Surrogate-model predictions

crystal	theory	remark	result
orthorhombic Rb2Se3(010) on a cubic MgS(100) substrate	ML-predicted r²SCAN+rVV10	-	ideal work of separation (W_sep) 0.3 J/m²
Fm-3m Yb(100) on I-42m Cu2WS4(001)	ML-predicted r²SCAN+rVV10	this method failed a lab check: work of separation	ideal work of separation (W_sep) 1.56 J/m²
monoclinic MoO2(100) on a tetragonal CuInS2(103) substrate	ML-predicted r²SCAN+rVV10	this method failed a lab check: work of separation	ideal work of separation (W_sep) 1.21 J/m²
Fd-3m YIr2(110) on P21/m HfS3(001)	ML-predicted r²SCAN+rVV10	this method failed a lab check: work of separation	ideal work of separation (W_sep) 2.21 J/m²
tetragonal ZrH2(101) on a fcc Ag(110) substrate	ML-predicted r²SCAN+rVV10	-	ideal work of separation (W_sep) 1.97 J/m²
Ca(111) on Ta2C(01−12) (anti-CdI2 structure)	ML-predicted r²SCAN+rVV10	this method has passed no lab check, and failed one on pairs that react	separation work 2.23 J/m²
hcp Tl(0001) on a cubic Na2S(111) substrate	ML-predicted r²SCAN+rVV10	this method failed a lab check: work of separation	ideal work of separation (W_sep) 0.36 J/m²
cubic La(100) on a rhombohedral BaSnF6(10-10) substrate	ML-predicted r²SCAN+rVV10	this method failed a lab check: work of separation	ideal work of separation (W_sep) 2.82 J/m²
cubic LaSe(100) on an orthorhombic BiF3(100) substrate	ML-predicted r²SCAN+rVV10	this method failed a lab check: work of separation	ideal work of separation (W_sep) 1.22 J/m²
Fd-3m ZrW2(110) on Pm-3m HoHg(110)	ML-predicted r²SCAN+rVV10	-	ideal work of separation (W_sep) 3.42 J/m²
bcc Li(100) on an orthorhombic ScGe2(010) substrate	ML-predicted r²SCAN+rVV10	-	ideal work of separation (W_sep) 2.32 J/m²
tetragonal Si3Ge(112) [diamond structure (110)] on an orthorhombic CaBr2(010) substrate	ML-predicted r²SCAN+rVV10	-	ideal work of separation (W_sep) 0.57 J/m²
cubic ZrC(100) on a rhombohedral AgInO2(01-12) substrate	ML-predicted r²SCAN+rVV10	this method failed a lab check: work of separation	ideal work of separation (W_sep) 2.02 J/m²
hexagonal YCu5(10-10) on a cubic SrO(100) substrate	ML-predicted r²SCAN+rVV10	this method failed a lab check: work of separation	ideal work of separation (W_sep) 1.02 J/m²
P-4m2 CdZnTe2(112) [zincblende (110)] on F-43m BN(110)	ML-predicted r²SCAN+rVV10	-	ideal work of separation (W_sep) 0.29 J/m²
γ-Sr2GeSe4(010) on a monoclinic ZrS3(001) substrate	ML-predicted r²SCAN+rVV10	-	ideal work of separation (W_sep) 0.32 J/m²
cubic HfRu(100) on a zinc-blende AlSb(110) substrate	ML-predicted r²SCAN+rVV10	this method failed a lab check: work of separation	ideal work of separation (W_sep) 3.4 J/m²
cubic Si(110) on a cubic GaAs(100) substrate	ML-predicted r²SCAN+rVV10	-	ideal work of separation (W_sep) 2.21 J/m²
trigonal SiO2(01-11) on a cubic Ag2O(110) substrate	ML-predicted r²SCAN+rVV10	-	ideal work of separation (W_sep) 1.04 J/m²
rhombohedral PdCoO2(01-15) on a hexagonal Ti3Se4(10-10) substrate	ML-predicted r²SCAN+rVV10	-	ideal work of separation (W_sep) 2.32 J/m²
Fd-3m ZrW2(110) on P63/mmc Cr2AlC(0001)	ML-predicted r²SCAN+rVV10	-	ideal work of separation (W_sep) 5.1 J/m²
orthorhombic GeS(100) on an orthorhombic Te2SO7(110) substrate	ML-predicted r²SCAN+rVV10	-	ideal work of separation (W_sep) 0.32 J/m²
bcc Nb(110) on a rock-salt NdSb(100) substrate	ML-predicted r²SCAN+rVV10	-	ideal work of separation (W_sep) 2.17 J/m²
Pnma YScO3(001) on Pm-3m KZnF3(110)	ML-predicted r²SCAN+rVV10	-	ideal work of separation (W_sep) 2.29 J/m²
cubic ZrN(100) on an orthorhombic MgSiN2(100) substrate	ML-predicted r²SCAN+rVV10	this method failed a lab check: work of separation	ideal work of separation (W_sep) 1.83 J/m²
cubic Lu2Ti2O7(100) on an orthorhombic ScAlN2(010) [wurtzite (10-10)] substrate	ML-predicted r²SCAN+rVV10	-	ideal work of separation (W_sep) 1.54 J/m²
hexagonal Pm(0001) on a cubic SnTe(100) substrate	ML-predicted r²SCAN+rVV10	this method failed a lab check: work of separation	ideal work of separation (W_sep) 2.13 J/m²
delafossite PtCoO2(01-12) on a cubic PbS(100) substrate	ML-predicted r²SCAN+rVV10	this method failed a lab check: work of separation	ideal work of separation (W_sep) 1 J/m²
monoclinic Ni3Sn4(100) on a monoclinic Sr2Ru3O10(100) substrate	ML-predicted r²SCAN+rVV10	-	ideal work of separation (W_sep) 1.68 J/m²
hexagonal YGa2(0001) on a trigonal SrMg2Sb2(0001) substrate	ML-predicted r²SCAN+rVV10	this method failed a lab check: work of separation	ideal work of separation (W_sep) 1.36 J/m²
cubic Ba2MgWO6(111) on a spinel Mg2GeO4(111) substrate	ML-predicted r²SCAN+rVV10	-	ideal work of separation (W_sep) 2.97 J/m²
Pm-3m PrHg(110) on Pbam Y4C5(010)	ML-predicted r²SCAN+rVV10	-	ideal work of separation (W_sep) 2.05 J/m²